# Machine-learning estimates for real and hypothetical materials

ML-r2SCAN+rVV10 predicts that In₂GeSe₄ (P4̄2m) has a cohesive energy of 3.33 eV/atom. ML-r2SCAN predicts that Ca2MnTe2 (Immm) has a cohesive energy of 3.69 eV/atom.